Estimates, from a fitted model

Columns: ML-estimated static dielectric constant ε(0); ML-estimated formation enthalpy [eV atom⁻¹]; ML-estimated band gap [electronvolts]
CsNiH$_{3}$ (cesium nickel hydride), 8.4 -0.20 2.8
CaBr$_{5}$ (calcium bromide), 5.7 -1.2 2.5
CrBa$_{2}$TaO$_{6}$ (chromium barium tantalum oxide), 20.1 -3.1 2.6
Cs$_{0.94}$FSr$_{0.06}$, 8.0 -2.9 9.4
Ba$_{1.92}$Nd$_{0.04}$Tb$_{0.0016}$Ce$_{0.0384}$MgGe$_{2}$O$_{7}$, 8.8 -2.7 5.2
CoO$_{6}$TeW [P2$_{1}$2$_{1}$2], 14.0 -1.6 3.1
BOCl0.5I0.5, 3.86 -1.6 5.1
CaNdGaO$_{4}$ (calcium neodymium gallium oxide), 17.0 -3.2 5.0
TiBaGe$_{3}$O$_{9}$, 12.3 -2.5 3.9
Zn$_{4}$RbSbO$_{7}$, 10.6 -1.8 3.2
Rh$_{1.9}$Y$_{0.1}$O$_{3}$ (rhodium yttrium oxide), 15.0 -1.1 1.4